-- ML-estimated effective mass of electrons of SrTe2 (strontium telluride) is 0.430 m₀